Estimated by a model fitted to DFT

When orthorhombic HfSi2 (001) on a cubic BaMoO3 (100) substrate is calculated with surrogate r2SCAN+rVV10, the work of separation is 2.05 J/m². We ran surrogate r2SCAN+rVV10 on hexagonal LaBr3 (10-10) on a rhombohedral BaSiF6 (11-20) substrate and found that its work of separation is 0.21 J/m². We ran surrogate r2SCAN+rVV10 on Pbam PbZrO3(001) on R-3m CuAlO2(01-12) and found that its work of separation is 1.82 J/m². We ran surrogate r2SCAN+rVV10 on monoclinic NbTe2 (20-1) on a cubic La (111) substrate and found that its work of separation is 2.16 J/m². We ran surrogate r2SCAN+rVV10 on Pnma TiB(101) on Pm-3m YbIn(110) and found that its work of separation is 2.67 J/m². When tetragonal Zr5Te4 (110) on a cubic ScS (100) substrate is calculated with surrogate r2SCAN+rVV10, the work of separation is 0.98 J/m². When I4/mmm HfH2(101) on Fddd InOF(011) is calculated with surrogate r2SCAN+rVV10 (remark: this method failed a lab check: work of separation), the work of separation is 1.71 J/m². We ran surrogate r2SCAN+rVV10 on Pnnm CaCl2(100) on P4/nmm BaHCl(001) and found that its work of separation is 0.23 J/m². We ran surrogate r2SCAN+rVV10 on P6/mmm ThIr5(0001) on P63/mmc AlTi4N3(0001) and found that its work of separation is 6.95 J/m². We ran surrogate r2SCAN+rVV10 on palmierite-type Ba3V2O8 (01-12) on a perovskite PrScO3 (100) substrate and found that its work of separation is 1.23 J/m². We ran surrogate r2SCAN+rVV10 on fcc Co (100) on a C15 PrMg2 (100) substrate and found that its work of separation is 3.09 J/m². We ran surrogate r2SCAN+rVV10 on tetragonal TaO2 (110) on a bcc Cr (100) substrate and found that its work of separation is 2.27 J/m². When L12 ThRh3 (111) on a cubic TbHg (110) substrate is calculated with surrogate r2SCAN+rVV10, the work of separation is 3.11 J/m². We ran surrogate r2SCAN+rVV10 on I4/mcm Cr5B3(101) on I-42d CuGaS2(101) (remark: this method failed a lab check: work of separation) and found that its work of separation is 2.98 J/m². When MAX-phase Zr2InN (0001) on a cubic NaF (100) substrate is calculated with surrogate r2SCAN+rVV10 (remark: this method failed a lab check: work of separation), the work of separation is 0.29 J/m². When rhombohedral LaAlO3 (01-12) on a tetragonal Ba4Sb2O (001) substrate is calculated with surrogate r2SCAN+rVV10, the work of separation is 2.01 J/m². When tetragonal CrO2 (100) on a MoSi2-type OsAl2 (001) substrate is calculated with surrogate r2SCAN+rVV10 (remark: this method failed a lab check: work of separation), the work of separation is 2.91 J/m². We ran surrogate r2SCAN+rVV10 on cubic Ge (110) on a rhombohedral SrCN2 (11-20) substrate and found that its work of separation is 0.94 J/m². When tetragonal LiOH (001) on a rhombohedral Ga2O3 (0001) substrate is calculated with surrogate r2SCAN+rVV10, the work of separation is 0.8 J/m². We ran surrogate r2SCAN+rVV10 on cubic TiRu (111) on a hexagonal NbN (10-11) substrate and found that its work of separation is 4.39 J/m². When Fm-3m TaC(100) on P4/nmm LaSF(001) is calculated with surrogate r2SCAN+rVV10 (remark: this method failed a lab check: work of separation), the work of separation is 0.8 J/m². When trigonal HfTe2 (0001) on a fcc Pb (111) substrate is calculated with surrogate r2SCAN+rVV10, the work of separation is 0.49 J/m². When CsCl-type YbPd (110) on a hexagonal VP (10-10) substrate is calculated with surrogate r2SCAN+rVV10, the work of separation is 2.09 J/m². We ran surrogate r2SCAN+rVV10 on cubic ScPt (110) on a spinel ZnAl2S4 (110) substrate (remark: this method failed a lab check: work of separation) and found that its work of separation is 1.26 J/m². We ran surrogate r2SCAN+rVV10 on cubic V3Sn (111) on a bcc W (110) substrate and found that its work of separation is 4.79 J/m². When B2 TiTc (110) on a tetragonal CuAlS2 (110) substrate is calculated with surrogate r2SCAN+rVV10 (remark: this method failed a lab check: work of separation), the work of separation is 2.32 J/m². When L12 NbRh3 (111) on a hexagonal ZrB2 (0001) substrate is calculated with surrogate r2SCAN+rVV10, the work of separation is 5.93 J/m². We ran surrogate r2SCAN+rVV10 on Fm-3m La(111) on P213 RhSi(100) and found that its work of separation is 3.02 J/m². We ran surrogate r2SCAN+rVV10 on L10 MnPt (101) on a rhombohedral AgInO2 (11-20) substrate (remark: this method failed a lab check: work of separation) and found that its work of separation is 1.77 J/m². When CsCl-type LiTl (110) on a tetragonal ZnCN2 (110) substrate is calculated with surrogate r2SCAN+rVV10 (remark: this method failed a lab check: work of separation), the work of separation is 0.93 J/m². When tetragonal CuMnAs (001) on a cubic AlP (110) substrate is calculated with surrogate r2SCAN+rVV10 (remark: this method failed a lab check: work of separation), the work of separation is 1.83 J/m². We ran surrogate r2SCAN+rVV10 on Im-3m V(110) on I4/m Ga2Te5(121) (remark: this method failed a lab check: work of separation) and found that its work of separation is 3.18 J/m².